Calculated results with some random noise added

## IGZO (InGaZnO4) (P2/m), nearest-neighbor O_i–O_i pair, an ordered alloy
approximate HSE results
Eb for O_i^+ + O_i^+ → (O_i–O_i)^2+ (positive if bound): -0.59 eV

## theta-alumina, nearest-neighbor F_O–Mg_Al pair
approximate HSE results
Eb for F_O^+ + Mg_Al^0 → (F_O–Mg_Al)^+ (positive if bound): 0.8 eV

## silicon (Si), nearest-neighbor N_Si–Pt_Si pair
approximate HSE results
Eb for neutral pair from neutral constituents (positive if bound): 1.62 eV

## aluminum nitride (AlN), Mo_i migration, q = +2, unpaired electrons: 2
approximate r²SCAN results
E_mig within the (0 0 1) plane: 2.04 eV

## monoclinic gallium oxide, nearest-neighbor Sn_Ga–V_O pair
approximate HSE results
Eb for Sn_Ga^+ + V_O^0 → (Sn_Ga–V_O)^+ (positive if bound): 0.55 eV

## monoclinic zirconia (P21/c), S_i migration, q = +2
approximate HSE results
E_mig within the (1 0 0) plane: 2.25 eV

## beta-silicon nitride, nearest-neighbor Al_Si–Si_N pair
approximate HSE results
Eb for Al_Si^0 + Si_N^2+ → (Al_Si–Si_N)^2+ (positive if bound): 2.54 eV

## diamond (carbon), nearest-neighbor V_C–V_C pair
approximate HSE results
(+/0) donor level above the valence band: 0.27 eV

## monoclinic HfO2 (P21/c), Al on Hf's site next to In on Hf's site
approximate HSE results
remark: the host may rearrange around Al_Hf–In_Hf(0)
Eb for Al_Hf^0 + In_Hf^0 → (Al_Hf–In_Hf)^0 (positive if bound): 1.69 eV

## tetragonal strontium titanate (I4/mcm), Ca_i migration, q = +2
approximate HSE results
migration barrier for 3D percolation: 1.3 eV

## c-boron nitride, nearest-neighbor O_N–V_N pair
approximate HSE results
remark: O_N–v_N can rearrange into a lower defect; at or just beyond a band edge in HSE06
(3+/2+) triple donor level above the valence band: -0.6 eV

## zinc selenide (ZnSe), Na–vacancy pair moving on the Zn sublattice, q = -3
approximate HSE results
remark: The guest and the vacancy have formal charges of one sign, so they may repel, and be kept together only by the definition; In r2SCAN a form with the empty site further from the guest, or the host further rearranged, lies up to 0.2 eV below the lowest compact form; The r2SCAN search in 128 sites also met a path whose top is at only about 1.0 eV
migration barrier for 3D percolation: 1.56 eV